a-Zr-B (32 at.% B, balance Zr); ML-DFT (r2SCAN) (remark: a learned potential made the glass); per-atom formation energy -0.23 eV/atom
Ti3Fe4C6 [R-3m]; ML-DFT (r2SCAN); bulk resistivity at room temperature 50 μΩ-cm
La3Sn4Bi4P [P-3m1]; ML-r2SCAN+rVV10; bulk modulus 50.4 GPa
ZrTe2S6 [P1], evaluated at temperature T = 300 K; ML-r2SCAN+rVV10; κ_lat without phonon-isotope scattering 1.52 W/(m·K)
Ba6AlAs5 [P213]; ML-r2SCAN+rVV10; bulk modulus 35.7 GPa
NaScTiO4 [Pmc2_1]; ML-r2SCAN+rVV10 (remark: without LO-TO splitting); highest-frequency Γ mode without LO–TO splitting 783 1/cm
BaCuScTe2Se [Cmcm], K on Ba's site, in the growth that favours it most; ML-r2SCAN+rVV10 with HSE06 band edges (remark: further charges may be stable); midgap formation energy -0.19 eV
melt-quenched amorphous Al19.7Zr14.4La7O39.5N19.5; ML-r2SCAN+rVV10 (remark: a learned potential made the glass); ρ 4.73 g/cm^3
Nb3Hg4 [P6_3/m]; ML-DFT (r2SCAN); bulk resistivity at room temperature 79 μΩ-cm
monolayer GaS on As(0001); ML-r2SCAN+rVV10; rigid work of separation 0.22 J/m²
amorphous Zr89Ca11 oxynitride with 14% N; ML-r2SCAN+rVV10 (remark: a learned potential made the glass); per-atom formation energy -3.34 eV/atom
La3ScRh2GaSn2 [Amm2]; ML-hybrid DFT (HSE06); estimated band gap 0.00 eV
In11RhMo12O48 [Cmmm]; ML-r2SCAN+U; bulk modulus 215 GPa
BaCo2Ge2(100) [I4/mmm]; ML-DFT (r2SCAN); specific surface energy 1.04 J/m²
SnRuRhGe [F-43m]; ML-DFT (r2SCAN); plasma frequency 4.90 eV
ZrSn3O8(001) [Pmmm]; ML-DFT (r2SCAN); specific surface energy 1.40 J/m²
P6_3/mmc titanium (0001) on P-42_1m AgYTe2 (100), fit 4; ML-r2SCAN+rVV10 with HSE06 band edges (remark: this method failed a lab check); n-type SBH 0.73 eV
Ca2CuNbO6(100) [P2_1/c], from the bulk band edges; ML-DFT (r2SCAN); ionization potential (IP) 6.58 eV
amorphous P71B25Zr4 oxynitride with 22% N; ML-r2SCAN+rVV10 (remark: a learned potential made the glass); ρ 2.61 g/cm^3
monolayer SnS on Al(110); ML-r2SCAN+rVV10; rigid work of separation 0.94 J/m²
melt-quenched amorphous (Hf0.71Zr0.18Te0.06Si0.05)O2; ML-r2SCAN+rVV10 (remark: a learned potential made the glass); per-atom formation energy -3.53 eV/atom
La in Ru at 600 K; ML-DFT (r2SCAN); intergranular segregation free energy -1.61 eV
melt-quenched amorphous Si21.1La10.1Al9.3O35.7N23.8; ML-r2SCAN with HSE06's shift (remark: a learned potential made the glass; this method failed a lab check); estimated Tauc optical gap 4.64 eV
beta2-Na2UF6; ML-r2SCAN+U; shear modulus G 21.7 GPa